{"formula": "mercury(II) selenide", "sg": "Pnma, No. 62", "case": "(121) slab", "xc": "an ML model of the study of adsorption in HSE06+D4 (starting from r2SCAN's structures)", "E_ads(H) from HSE06+D4 [eV]": 0.71}